Values estimated by a neural network for real and hypothetical materials (not first-principles results):

With ML-r2SCAN, we obtain for the (101) face of tetragonal Eu4In2N (I4_1/amd) a surface energy of 0.74 J/m2.